Q: What does ML-DFT-r2SCAN give for orthorhombic Sr3In3Ga8 (space group Immm)?
A: The resistivity ρ at 300 K is 32.3 micro-ohm cm.

Task: estimate the ML-DFT-r2SCAN result for triclinic Mn3Se4 (space group P-1).
Answer: resistivity ρ at 300 K 108 micro-ohm cm

Q: What does ML-DFT-r2SCAN give for hexagonal Cu2PdS3 (space group P63/mmc)?
A: The resistivity ρ at 300 K is 59 micro-ohm cm.

Task: estimate the ML-DFT-r2SCAN result for tetragonal ThNi2Ga2C (space group I4/mmm).
Answer: resistivity ρ at 300 K 30.6 micro-ohm cm

Task: estimate the ML-DFT-r2SCAN result for monoclinic Ca2NiBi2PtAu (space group C2/m).
Answer: resistivity ρ at 300 K 40.4 micro-ohm cm

Q: What does ML-DFT-r2SCAN give for tetragonal Zr3P4 (space group P42/nmc)?
A: The resistivity ρ at 300 K is 48 micro-ohm cm.

Task: estimate the ML-DFT-r2SCAN result for cubic Zr3MoN3 (space group P-43m).
Answer: resistivity ρ at 300 K 46.1 micro-ohm cm

Q: What does ML-DFT-PBEsol give for hexagonal HfIn2 (space group P63/mmc)?
A: The resistivity ρ at 300 K is 39.7 micro-ohm cm.

Q: What does ML-DFT-r2SCAN give for Ti6Ru6AsP5 (space group P-62m)?
A: The resistivity ρ at 300 K is 161 micro-ohm cm.

Q: What does ML-DFT-r2SCAN give for cubic Sc6Nb2C7 (space group P4332)?
A: The resistivity ρ at 300 K is 68 micro-ohm cm.

Task: estimate the ML-DFT-r2SCAN result for monoclinic Tl12Cu2Bi9Ru3Au3 (space group C2/m).
Answer: resistivity ρ at 300 K 128 micro-ohm cm

Task: estimate the ML-PBEsol+SOC result for YTe2 (space group P4/nmm).
Answer: resistivity ρ at 300 K 26.8 micro-ohm cm

Task: estimate the ML-DFT-r2SCAN result for cubic HfW4Cd (space group F-43m).
Answer: resistivity ρ at 300 K 21.4 micro-ohm cm

Q: What does ML-DFT-PBEsol give for Fe3Al (space group Immm)?
A: The resistivity ρ at 300 K is 19.2 micro-ohm cm.

Q: What does ML-DFT-r2SCAN give for Zr4MoN4 (space group I4/m)?
A: The resistivity ρ at 300 K is 38.5 micro-ohm cm.

Q: What does ML-DFT-r2SCAN give for tetragonal NiPd4 (space group I4/m)?
A: The resistivity ρ at 300 K is 8.0 micro-ohm cm.

Task: estimate the ML-DFT-r2SCAN result for orthorhombic Hf3Co2Rh (space group Cmmm).
Answer: resistivity ρ at 300 K 21.2 micro-ohm cm

Q: What does ML-DFT-PBEsol give for hexagonal W6RuC7 (space group P63/mmc)?
A: The resistivity ρ at 300 K is 14.7 micro-ohm cm.

Q: What does ML-DFT-r2SCAN give for tetragonal Ti4NbGa3 (space group I4/mmm)?
A: The resistivity ρ at 300 K is 69 micro-ohm cm.

Task: estimate the ML-DFT-r2SCAN result for monoclinic Fe7Al3 (space group P2).
Answer: resistivity ρ at 300 K 41.4 micro-ohm cm

Task: estimate the ML-DFT-PBEsol result for orthorhombic MnPd3 (space group Imm2).
Answer: resistivity ρ at 300 K 16.9 micro-ohm cm

Task: estimate the ML-DFT-PBEsol result for tetragonal Ge5Sb3 (space group P4/nmm).
Answer: resistivity ρ at 300 K 16.6 micro-ohm cm

Q: What does ML-DFT-r2SCAN give for hexagonal Pr7P3 (space group P63mc)?
A: The resistivity ρ at 300 K is 244 micro-ohm cm.

Task: estimate the ML-DFT-r2SCAN result for orthorhombic TiV16Ru (space group Cmmm).
Answer: resistivity ρ at 300 K 41.9 micro-ohm cm